Machine-learning estimates, not calculations

compound & space group & system & functional & remark & result \\
\hline
alpha-Al2O3 & R-3c & Fe on Al's site next to interstitial O & ML-predicted HSE06 & - & binding energy (attraction positive) for Fe_Al(0) + O_i(+1) → Fe_Al–O_i(+1) 0.62 eV \\
cubic magnesium oxide & Fm$\bar{3}$m & vanadium interstitial complexed with a hydrogen interstitial & ML-estimated HSE06 hybrid DFT & shallow levels aren't counted & trap level E$_t$ − E$_v$ (+/0) 4.6 eV \\
TaC & - & vacancy-mediated As_C (V_C partner), rock-salt & ML-r2SCAN & - & migration barrier 4.37 eV \\
HfO2 & Pca21 & Y on Hf's site next to interstitial O & surrogate HSE06 & - & binding energy when E_F lies at the host's own trapped hole's level 0.52 eV \\